formula	space group	system	functional	remark	result
ZrSiTe/ML BiOCl contact	-	-	ML-r²SCAN+rVV10	-	unrelaxed work of separation W_sep 0.20 J m-2
B12H15O4Tc3	No. 1	-	ML-r²SCAN+rVV10	-	formation enthalpy -0.43 eV/atom
Ga2O7Sn2	No. 227	-	ML-r2SCAN	-	static εr 29.1
Ag2PtO3	C2/m	-	ML-r²SCAN and HSE06	-	static εr 11.6
TaMn7Ni8As8	P1	-	ML-r²SCAN+rVV10	-	bulk modulus K 130 GPa
MoNa2O4	No. 12	-	ML-r2SCAN	without LO-TO splitting	highest Γ-point phonon frequency 938 cm^-1
GeMg6O8	No. 225	-	ML-r²SCAN+rVV10	-	shear modulus 115 GPa
Cr	Im-3m	dilute S solute	ML-r2SCAN	-	enthalpy of dissolution of the solute from its elemental form 1.29 eV
Be2Ge3MnS3Se6	No. 8	-	ML-HSE06	-	predicted electronic band gap 2.00 eV
Cu3PSSe3	No. 8	As incorporated on the Se sublattice, at the chemical potential limit most favorable to the defect	ML-r²SCAN with HSE06 band edges	further charges may be stable	midgap formation energy 0.76 eV
Ga3ErTe6	P21/m	(100) surface, from the bulk band edges	ML-r²SCAN+rVV10	4f levels left out	VBM depth below vacuum 4.80 eV
Sr/a-SiO2 stack	-	-	ML-r2SCAN	a learned potential made the glass; this method failed a lab check	effective metal work function 2.86 eV